Formula  Symmetry  Functional  Remark  Result
YNiSnS5  P-1  ML-r²SCAN+rVV10  -  enthalpy of formation -0.97 eV/atom
a-(Si0.44Zr0.3Ti0.26)O2  -  ML-r2SCAN  a learned potential made the glass  zero-frequency dielectric constant 11.5
ScY13N14  P3  ML-r2SCAN  without LO-TO splitting  highest optical phonon frequency at Γ 604 cm^-1
a-Ga-La-Si-O (cation ratio Ga:La:Si = 84:9:7)  -  ML-r²SCAN+rVV10  a learned potential made the glass  energy of formation ΔEf -2.26 eV/atom